Approximate values from a learned model.

Calculations on YPd3O5 (P63/mmc) with ML-r²SCAN yield a formation energy of -1.4 eV per atom. With ML-r²SCAN+U+rVV10, we obtain for Ca2Mn3ZnF12 (P2/m) a formation energy of -3.3 eV per atom. Calculations on Ca2Mg8ZnTe4P6 (P21/c) with ML-r²SCAN+rVV10 yield a formation energy of -0.9 eV per atom. With ML-r²SCAN, we obtain for LaFe3 (Cmcm, orthorhombic) a formation energy of 0.2 eV per atom. With ML-r²SCAN+rVV10, we obtain for Bi4SnIn4 (I4/m, tetragonal) a formation energy of 0.1 eV per atom. Calculations on LaO2 (P63mc, hexagonal) with ML-r²SCAN+U+rVV10 yield a formation energy of -3.1 eV per atom. With ML-r²SCAN, we obtain for InPt8Rh4 (C2/m, monoclinic) a formation energy of -0.1 eV per atom. Calculations on TaInBaO5 (C2/c, monoclinic) with ML-r²SCAN+U yield a formation energy of -2.8 eV per atom.